# Approximate values from a learned model for known or invented materials (not first-principles results)

According to ML-r²SCAN on a learned potential's paths, O diffusion via vacancies in hexagonal NbSbRh₂O₈ (P6₃/m) (ion charge: -2, path: the easiest) has a migration barrier of 1.4 eV.
According to ML-r²SCAN+U, the (02-21) surface of rhombohedral K₂LiFe₂F₉ (R-3m) has a surface formation energy of 0.4 J/m2.
According to ML-r²SCAN and r²SCAN+rVV10, orthorhombic KAlF₄ (Pnna) has a static dielectric constant of 5.6.
At the ML-r²SCAN, over all directions level, tetragonal AlCd₄Ga₄B₃S₁₆ (P4mm) shows a CBM effective mass of 0.4 m_0.
According to ML-r²SCAN+rVV10 with HSE06 band edges, Al on the Ti site in monoclinic Hf₂TiS₆ (C2/m) (in the growth that favours it most) (remark: further charges may be stable) has an E_form (E_F at midgap) of 0.6 eV.
At the ML-DFT-HSE06 level, triclinic ZnTiSb(PO₄)₃ (P-1) shows a predicted bandgap of 3.4 eV.
At the ML-DFT-r2SCAN level, tetragonal FrNa₂NbSe₄ (I-42m) (at 300 K) shows a phonon thermal conductivity of the isotopically pure crystal of 0.5 W m-1 K-1.
At the ML-r²SCAN+rVV10 level, I4/mmm ZrAl₃(001)/P6₃/mmc Ti₂AlC(0001) (remark: this method failed a lab check) shows a work of separation of 4.0 J/m2.
At the ML-DFT-r2SCAN level, hexagonal Hf₄Mn₄GeAsRh₂ (P-62m) shows a bulk modulus of 138 GPa.
According to an ML model of a dielectric-dependent hybrid + SOC, β-Al0.25In0.25Ga1.5O3/β-Al1.5In0.5O3 on β-Al0.5Ga1.5O3(001) (remark: this method failed a lab check) has a hole barrier from β-Al₀.₂₅In₀.₂₅Ga₁.₅O₃ into β-Al₁.₅In₀.₅O₃ of 0.3 eV.
According to ML-r²SCAN+rVV10, Al2GeSe2 (P-3m1) has a formation energy of -0.6 eV/atom.
At the ML-DFT-r2SCAN level, melt-quenched amorphous Al₂O₃-MgO-Ta₂O₅ (molar ratio 67.3:23:9.7) (remark: a learned potential made the glass) shows a ΔE_form of -3.1 eV/atom.